These calculated values have been blurred a little, so none is exact.

Next is Ga_Ge or Ga_Si at the Ge/Si(111) interface (1.95×10¹⁴ per cm²), where approximate DFT (r2SCAN) puts the substitutional impurity energy in the first atomic plane of silicon, referenced to the principal interfacial site at about 0.2 eV.
Turning to Fe on Ga's site next to Sc on Ga's site in wurtzite GaN (P63mc), the approximate hybrid DFT (HSE06) binding energy Eb ((Fe_Ga-Sc_Ga)^{•} from Fe_Ga^{×} + Sc_Ga^{×} + h⁺, energy released on pairing) amounts to about -0.30 eV.
The approximate DFT (r2SCAN) value of the upper limit on E_mig for 3D diffusion for Sb_i diffusion in germanium dioxide (GeO2) (P3121, α-quartz, charge state +3) is 1.44 eV.
Our approximate PBE0 estimate of the binding energy Eb ((Li_Zn-S_O)′ from Li_Zn′ + S_O^{×}, energy released on pairing) for the Li-S pair (Li_Zn–S_O) in zinc oxide (ZnO) (remark: Li_Zn probably holds its hole too weakly here) is about -0.40 eV.
[approximate DFT (r2SCAN)] The (1+/0) defect level above the top of the valence band for the C-O pair (C_N–O_i) in β-silicon nitride is about 0.78 eV.
Approximate PBE0 predicts the (1-/2-) defect level above the top of the valence band for the B-F pair (B_Be–F_O) in wurtzite beryllium oxide (P63mc) (remark: B_Be–F_O can rearrange into a lower defect) to be about 8.1 eV.
Q: What is the approximate DFT (r2SCAN) diffusivity activation energy EA for vacancy-mediated W diffusion on the Ru sublattice in ruthenium (Ru)? A: 5.01 eV.
